Estimates, from a fitted model

Columns: ML-estimated fundamental gap [eV]; ML-estimated thermal conductivity λ [W/(m K)]; ML-estimated rigidity [GPa]
Hf₀.₉₇W₀.₀₃I₄, 1.97 0.66 6.8
Rb₀.₉₄Cs₀.₀₆F, 10.02 1.4 12.5
CsGaGeSe₃, 2.06 0.66 10.4
Na₂Hg₃(GeSe₄)₂, 2.02 0.51 11.1
Ti₃In₂S₉, 0.84 1.3 22.9
BaZn₀.₀₄Pb₀.₉₆SF, 1.60 4.5 20.8
In₀.₉₉Al₀.₀₁As₀.₀₁P₀.₉₉, 1.38 25 33.6
RbGa₅PbO₉, 3.77 2.4 32.1
orthorhombic RbNaB₄O₇ [P2₁2₁2₁], 5.67 2.0 23.7
ZnH2, 4.64 5.0 15.6
CsTa₃Ge₂O₁₂, 4.11 2.6 64
Dy₂Hg₃S₄Br₄, 2.64 0.51 12.2
Nd3CuZrS7, 1.96 1.0 36.3
CsNa₄As₃Si, 1.41 0.9 13.5
FeI₃, 2.65 1.1 7.8
TlIn₃Se₅, 1.74 0.59 13.8
Gd2InO7Ta, 4.50 1.4 83
Cs₂Hg₃Te₄, 1.82 0.32 9.5
Na2CoSe2O6, 3.54 1.7 24.6
RbTiAgTe₃, 0.20 0.40 12.8
TmOF, 7.12 5.4 74
NaI₀.₈Cl₀.₂O₄, 3.90 1.6 12.8
Cs₂Al₂SnAs₂Se₉, 1.85 0.52 10.7
CsInCl4, 4.91 0.76 5.6